{"formula": "HoTe (100) on a Zn2SnO4 (101) [spinel (111)] substrate", "xc": "ML-r²SCAN+rVV10", "remark": "this method failed a lab check", "work of separation [J/m²]": 1.9}